Formula, Symmetry, System, Method, Remark, Result
In1 Pd2 Sn1, Fm-3m, "neutral In vacancy defect, indium-rich environment", ML-r²SCAN, -, formation energy 0.66 eV
Co1 Na2 S12 Y4 Zn4, Ibam, -, ML-HSE06+D3, -, estimated band gap 2.75 eV
Ba1 Br2(101) slab, Pnma, -, ML-r2SCAN+rVV10, -, surface energy 0.34 J/m2
Ag(111) on Si-ended CoSi(111) (FeSi structure), -, -, ML-r2SCAN+rVV10, this method failed a lab check, work of separation 2.30 J/m²